Surrogate-model predictions

Q: What does ML-estimated r2SCAN+rVV10 give for I4₁/a BaWO₄(001)/Fd3̄m Si(110)?
A: The interfacial work of separation is 0.98 J m-2.

Q: What does ML-estimated r2SCAN+rVV10 give for Pnma Ru₂Si(001)/Pnma BaCu₂Se₂(100) (remark: this method failed a lab check: work of separation)?
A: The interfacial work of separation is 2.59 J m-2.